Neither calculated nor measured, every value below is a machine-learned model's estimate of what the named method would find. Some random noise has been added.

We consider Sb at the O position paired with In at the Sn position in α-tin monoxide, for which the estimated HSE06 binding energy (positive if bound) for neutral defects is 0.67 eV.
Here the complex binding energy (neutral defects, energy released on pairing) for interstitial Co next to interstitial vanadium in zinc-blende CdTe (F-43m) is given by estimated HSE06 as 2.6 eV.
Going by estimated HSE06, the binding energy (energy cost of separating the pair) for neutral defects for the Zr interstitial next to substitutional Nb on the Y site (Zr<sub>i</sub>–Nb<sub>Y</sub>) in cubic Y<sub>2</sub>O<sub>3</sub> should be 1.9 eV.
The estimated HSE06 number for the defect-defect binding energy of the 1NN complex of the S vacancy with one Cr atom in place of a host W atom in WS2 monolayer (remark: all defects neutral) is 1.2 eV.
Estimated E$_{bind}$ (neutral pair from neutral constituents, positive if bound) for P on N's site next to interstitial S in wurtzite AlN (P63mc) (estimated HSE06): 0.8 eV.
As for Zn_i-Cr_i in alpha-quartz SiO2 (P3221, no. 154), the pairing energy (positive if bound) for neutral pair from neutral constituents with estimated HSE06 comes out at 0.3 eV.
The entry for the (Ba_Al–Cuᵢ) defect complex in rhombohedral perovskite AlLaO₃ records the estimated HSE06 binding energy (neutral defects, positive = bound) as about 4.7 eV.
Note on the Au_{Ge}–H_{i} complex in rutile GeO2: binding energy (positive if they attract) (between neutral defects) with estimated HSE06 is 2.68 eV.
